ML estimates for possibly hypothetical materials:

When As2ClLa5O10 (space group C2/m) is calculated with ML-r2SCAN meta-GGA, the electronic dielectric constant is 4.16.
When Al2AsGa4N2Sb3 (space group P1) is calculated with ML-r2SCAN and r2SCAN+rVV10, the electronic dielectric constant is 11.6.
We ran ML-r2SCAN meta-GGA on Al6As7NbO28 (space group P1) and found that its clamped-ion permittivity ε_∞ computed with the r2SCAN functional is 3.01.
We ran ML-r2SCAN meta-GGA on Ni2Rb2Te4Zr (space group P42/mcm) and found that its clamped-ion permittivity ε_∞ computed with the r2SCAN functional is 7.96.